Estimates, from a fitted model

For each compound: ML-estimated highest phonon frequency [cm⁻¹]; ML-estimated thermal conductivity [W/mK]
NiTaAs = 300 4.43
Na2LiAsO4 = 900 2.55
Ga₃AsP₂ = 370 25.6
InAuS = 320 1.75
K0.99Ca0.02FeEu0.01Zn0.01S1.98 = 400 3.24
TiBaK₂O₄ = 770 1.51
Cs₂TeCl₂ = 240 0.466
Ba2Al3Si3Au13 = 320 17.8